ML-r2SCAN+rVV10 predicts that a (211)-oriented surface of OsSn₂ [I4/mcm, tetragonal] has a WF of 4.4 eV. ML-r²SCAN predicts that YNiPd [Imma] has a rigidity modulus of 48 GPa.